Machine-learning estimates, not calculations

Mo on S's site next to interstitial K in 2H-MoS2 (space group P63/mmc) was studied in surrogate HSE, where its complex binding energy for n-type limit, EF = Ec (positive means attraction) equals 0.04 eV.

Within surrogate HSE, Sn on In's site next to Sr on Ga's site in InGaZnO4 (space group P2/m) (an ordered alloy) (remark: shallow levels aren't counted) is found to have an ε(+/2+) − Ev of 0.19 eV.

The Y_Be–Te_O complex in wurtzite beryllium oxide was studied in ML-predicted HSE, where its complex binding energy for n-type limit, EF = Ec (positive means attraction) equals 1.68 eV.

The Sc_Hf–Cl_O complex in zircon-type hafnium silicate was studied in estimated HSE (remark: shallow levels aren't counted), where its ε(+/2+) − Ev equals 0.02 eV.